La3Pd2Al4 (space group C2/m, #12)
functional: ML-r2SCAN
resistivity times mean free path along best axis: 21 ×10⁻¹⁶ Ω m²